{"formula": "Ba31NO31Sc", "sg": "No. 1", "xc": "ML-DFT-r2SCAN", "bulk elastic modulus [GPa]": 69}
{"formula": "BiCsMoSe5", "sg": "No. 129", "case": "(113) facet", "xc": "ML-DFT-r2SCAN", "E_vac − E_F [eV]": 4.64}